Machine-learning estimates for possibly hypothetical materials (not simulated directly):

* CuRh₂Se₄ [C2/m, no. 12], (201̄)-oriented surface: ML-DFT-r2SCAN isotropic surface stress f (tensile positive) 0.94 N/m